# Predictions of a model fitted to DFT for real and hypothetical materials (not first-principles results)

crystal & space group & case & functional & remark & result \\
\hline
Ba4Nb4B2O15 & R3c & - & ML-HSE06 & - & electronic contribution to the dielectric constant 5.79 \\
Ti3Rh5/AlGaN2(0001) Schottky contact & - & - & ML-r²SCAN & - & γ_int 1.73 J/m^2 \\
Sr3Mn3(AsO4)4 & P21/c & - & ML-r2SCAN+U & - & CBM effective mass 0.46 m_0 \\
Mg2ZrGeN4 & Pmn21 & (010)-oriented surface & ML-r²SCAN & - & ionisation energy 4.73 eV \\
NiRh2O4 & P4122 & (110) surface & ML-r2SCAN+U & - & ionisation energy 4.98 eV \\
Ge2Te3Pb3O8 & P42nm & - & ML-r2SCAN+rVV10 & - & bulk modulus B 41.6 GPa \\
Zr2Pd/ZnS(110) Schottky contact & - & - & ML-r2SCAN with HSE06 band edges & this method failed a lab check & φ_Bn 0.97 eV \\
Cu2MgV2O8 & P-1 & - & ML-r2SCAN+U & without LO-TO splitting & highest Γ-point phonon frequency 933 cm^-1 \\
Sr3Ga2O6 & P31m & Sr migration by the vacancy mechanism, charge: 2, path: the easiest & ML-HSE06 on a learned potential's paths & - & migration energy 0.99 eV \\
C10H10O4 & P-1 & nitrogen incorporated on the oxygen sublattice & ML-r2SCAN with HSE06 band edges & further charges may be stable & (1+/0) defect level above the top of the valence band 0.40 eV \\
I-42m Cu2CdSnS4(001) on Pnma Ca2GeO4(100) & - & - & ML-r2SCAN+rVV10 & this method failed a lab check & W_sep 0.80 J/m^2 \\
hashemite (barium chromate(VI)) & - & (210)-oriented surface, from the bulk band edges & ML-r²SCAN & - & ionisation energy 7.91 eV \\
potassium gallium sulfate & P21/c & - & ML-r²SCAN & - & estimated band-gap energy 5.62 eV \\
P42/mnm MnO2(101) on P-3m1 CaI2(0001) & - & - & ML-r2SCAN+rVV10 & this method failed a lab check & W_sep 0.24 J/m^2 \\
Al2Cu8Te3O3 & R-3m & (01-12)-oriented surface & ML-PBEsol & - & work function Φ 4.72 eV \\
elemental rhodium & - & dilute limit of Ag doping & ML-r²SCAN & - & solution energy relative to the elemental solute 1.13 eV \\
tetragonal terbium(III) phosphate & - & fluorine incorporated on the oxygen sublattice & ML-DD-RSH-CAM & further charges may be stable; 4f levels left out & (1+/0) defect level above the top of the valence band 6.34 eV \\
LaMgPt & Pnma & - & ML-r²SCAN & - & bare plasma frequency ω_pl 3.29 eV \\
Sr2ZnHfSe5 & Cmc21 & - & ML-r²SCAN & - & electronic contribution to the dielectric constant 6.81 \\
Si–Al–O–N glass (21 at.% Si, 18.6 at.% Al, 41 at.% O and 19.3 at.% N) & - & - & ML-r2SCAN+rVV10 & a learned potential made the glass & Young's modulus 154 GPa \\
RbBeF3 & Pnma & - & ML-r²SCAN & - & electronic contribution to the dielectric constant 1.88 \\
BaAgOF & P4/nmm & oxygen antisite on the fluorine site, growth conditions giving the lowest defect formation energy & ML-r2SCAN with HSE06 band edges & further charges may be stable & E_form (E_F at midgap) 0.58 eV \\
SrZn2As2 & Pnma & - & ML-r²SCAN & - & static k value 21.6 \\
Fm-3m NaCl(100) grown on Cmc21 Bi2GeO5(110), fit 2 & - & - & ML-r2SCAN+rVV10 with HSE06 band edges & - & valence-band offset (NaCl minus Bi2GeO5) -0.82 eV \\